Predictions of a model fitted to DFT for known or invented materials.

Au₆Ru₅Cu₄GaAl₆ (Cmm2, no. 35)
functional: ML-r²SCAN
L*: 78.0

Sc2Mg2CuAu2Pt (P-4m2)
functional: ML-r²SCAN
L*: 77.7

YRu4In6 (I-42m)
functional: ML-r²SCAN
L*: 75.1

Sn₂Ga₃Sc₃ (Cmcm, no. 63)
functional: ML-r²SCAN
L*: 79.2

Al₂Ga₂Ca (I4/mmm, no. 139)
functional: ML-r²SCAN
L*: 80.4

Ir₄Pd₃Ni (P4/mmm, no. 123)
functional: ML-r²SCAN
L*: 90.2

Sn₃Pt₉Y₃Si₂ (P6̄2m, no. 189)
functional: ML-r²SCAN
L*: 76.2

ScFe9Si5 (Fddd)
functional: ML-r²SCAN
L*: 77.9

Zn₁₀TcCa (Pmmm, no. 47)
functional: ML-r²SCAN
L*: 80.0

Yb₂Si₂₁S₁₀ (P2/m, no. 10)
functional: ML-r²SCAN
L*: 62.1

PdAg₂La₄Sr (Pmc2₁, no. 26)
functional: ML-r²SCAN
L*: 80.6

Ni₃Co₅Ti₂Sc₅B₁₀ (I4̄m2, no. 119)
functional: ML-r²SCAN
L*: 77.6

Sr2NiIr3Sb4 (P-4m2)
functional: ML-r²SCAN
L*: 72.6

SnGa₄Tl₈Mg₃ (Pmmn, no. 59)
functional: ML-r²SCAN
L*: 92.1

Y2Mg2Se (R-3m)
functional: ML-r²SCAN
L*: 77.8

Ir₄Al₄Be₄Mg₃Ca₃ (C2/m, no. 12)
functional: ML-r²SCAN
L*: 76.7

GaLa₅Te₄ (I4/m, no. 87)
functional: ML-r2SCAN+rVV10
L*: 59.6

La₆SbZn₅ (Cmmm, no. 65)
functional: ML-r²SCAN
L*: 80.8

Sn₂AuPd₇ (I4/mmm, no. 139)
functional: ML-r²SCAN
L*: 80.5

La4YSn3 (I4/mcm)
functional: ML-r²SCAN
L*: 75.0

Cu₂PdSr (R3̄m, no. 166)
functional: ML-r²SCAN
L*: 75.4

NbZrCSe (P-6m2)
functional: ML-r²SCAN
L*: 71.6

Sr₄GaGe₃Ir₆Au₁₂ (P2₁/m, no. 11)
functional: ML-r²SCAN
L*: 78.5

Pd₃Y₄Si (Pmm2, no. 25)
functional: ML-r²SCAN
L*: 76.4

RhFe₂La₂ (Immm, no. 71)
functional: ML-r²SCAN
L*: 78.9

LaRh2Ge2 (C2/m)
functional: ML-r²SCAN
L*: 73.9

ZnTiV (I4mm, no. 107)
functional: ML-r²SCAN
L*: 79.0

Ir₂LuSi₂ (I4/mmm, no. 139)
functional: ML-r²SCAN
L*: 74.9

In₄Cu₄CaHf (I4̄m2, no. 119)
functional: ML-r²SCAN
L*: 81.5

CaZn2In7 (I4/mmm)
functional: ML-r²SCAN
L*: 92.4

Y₈CP₃Se₃ (P2₁/m, no. 11)
functional: ML-r²SCAN
L*: 55.9

In₂IrTi (I4/mmm, no. 139)
functional: ML-r²SCAN
L*: 81.3